Q: What does ML-r²SCAN give for Ag7SbS6 in P213?
A: The effective mass of holes is 3.1 m_0.